Values estimated by a neural network for possibly hypothetical materials:

Calculations on the Hf0.6Ga0.4O1.1N0.47/gallium nitride interface with ML-r2SCAN with hybrid band edges (remark: a learned potential made the glass; this method failed a lab check) yield a conduction-edge offset (Hf0.6Ga0.4O1.1N0.47 relative to GaN) of 1.08 eV.
Calculations on the Ga0.6Si0.4O1.24N0.31/tungsten diselenide monolayer interface with ML-r2SCAN with hybrid band edges (remark: a learned potential made the glass; this method failed a lab check) yield a conduction-edge offset (Ga0.6Si0.4O1.24N0.31 relative to WSe2) of 0.16 eV.